Approximate values from a learned model

At the ML-DFT-r2SCAN level, tetragonal Sr5Ca5In2Ga8 intermetallic (space group I4/mmm, #139) shows a volume-normalised absorption cross-section of a small spherical particle in water over 400–700 nm of 24.9 μm²/μm³. According to ML-DFT-r2SCAN, trigonal LaBeMn2Mg2 intermetallic (space group P-3m1, #164) has a volume-normalised absorption cross-section of a small spherical particle in water over 400–700 nm of 19.3 μm²/μm³. According to ML-DFT-r2SCAN, NbMnRhGa (space group F-43m) has a volume-normalised absorption cross-section of a small spherical particle in water over 400–700 nm of 9.4 μm²/μm³. According to ML-DFT-r2SCAN, monoclinic GaPd2Au4 intermetallic (space group C2/m, #12) has a volume-normalised absorption cross-section of a small spherical particle in water over 400–700 nm of 21.4 μm²/μm³. According to ML-DFT-r2SCAN, Sr2Mg3IrSn4 (space group Pmm2) has a volume-normalised absorption cross-section of a small spherical particle in water over 400–700 nm of 17.2 μm²/μm³. At the ML-r2SCAN+rVV10 level, monoclinic Sr18Ag2Sb6Pt (space group C2/m, #12) shows a volume-normalised absorption cross-section of a small spherical particle in water over 400–700 nm of 17.8 μm²/μm³. According to ML-DFT-r2SCAN, hexagonal CaInGa intermetallic (space group P-6m2, #187) has a volume-normalised absorption cross-section of a small spherical particle in water over 400–700 nm of 10.2 μm²/μm³. According to ML-DFT-r2SCAN, orthorhombic Ta2ScMn intermetallic (space group Ama2, #40) has a volume-normalised absorption cross-section of a small spherical particle in water over 400–700 nm of 12.1 μm²/μm³. According to ML-DFT-r2SCAN, monoclinic Pd3GaSn intermetallic (space group P21/m, #11) has a volume-normalised absorption cross-section of a small spherical particle in water over 400–700 nm of 20.5 μm²/μm³. According to ML-DFT-r2SCAN, rhombohedral Sr7ZrGe22Rh9 (space group R-3m, #166) has a volume-normalised absorption cross-section of a small spherical particle in water over 400–700 nm of 14.3 μm²/μm³. According to ML-DFT-r2SCAN, cubic Y3TePt5Se10 (space group P-43m, #215) has a volume-normalised absorption cross-section of a small spherical particle in water over 400–700 nm of 10.0 μm²/μm³. According to ML-DFT-r2SCAN, Ta5RhFe4 (space group P4/mmm) has a volume-normalised absorption cross-section of a small spherical particle in water over 400–700 nm of 11.2 μm²/μm³.